ML-r2SCAN meta-GGA predicts that CoSb2B4 (Immm) has a spin polarisation of current of 15 %.
ML-r2SCAN meta-GGA predicts that Ni4Pd4Co (I4/mmm) has a spin polarisation of current of 51 %.
ML-r2SCAN meta-GGA gives SrTi3Cu (Pm-3m) a spin polarisation of current of 3 %.
ML-r2SCAN meta-GGA gives FeSiGe2Mo4 (R-3m) a spin polarisation of current of 3 %.